Estimates, from a fitted model

# ML-estimated bulk modulus K [GPa]; ML-estimated melting point [kelvin]; ML-estimated formation enthalpy [eV/atom]; ML-estimated volume per atom [Å³]
SrYbHf4N7, 185, 2638, -1.84, 13.11
Al4Sb2O9, 102, 1516, -2.74, 11.99
BSe, 41.0, 1281, -0.39, 16.40
Ti0.8Sc0.2O1.9434, 196, 1940, -3.37, 10.84
Tb4Sn6Pb3O24, 160, 1741, -2.25, 12.86
V3Mo5, 232, 2365, -0.11, 14.85
PbYb9Co2, 33.9, 929, -0.29, 29.4
Nb2.3Co0.7Si, 211, 2153, -0.52, 15.34
Ba0.99Cd0.01S, 47.3, 2287, -2.37, 32.4
Pt2MnSi, 199, 1462, -0.63, 14.42
BaH2MoS5, 21.0, 858, -0.86, 21.9
MoV, 218, 2358, -0.12, 14.55
Sn4OS3, 33.0, 1037, -0.72, 23.3
Al0.99Ga0.01B2, 173, 1741, -0.12, 8.65
ZnSb2N4, 91, 1002, 0.23, 14.36
PO2, 25.5, 613, -2.17, 13.53
Ga2W, 160, 1465, -0.03, 15.54
Sm3Bi5Pd (No. 193), 72, 1421, -0.84, 27.6
Tb4PdB12, 165, 2519, -0.66, 11.38
LiLa0.995Cr0.005GeO4, 110, 1652, -2.82, 12.61
CuI2 (No. 14), 17.3, 639, -0.22, 32.2
Ho2Ge2Pt2O9, 157, 1679, -2.26, 12.48
Cu0.6882Zn0.0518Fe0.18Mg0.08Al2O4, 202, 1805, -2.84, 9.51
Ba6Hf2Ti3O16, 134, 2160, -3.52, 14.27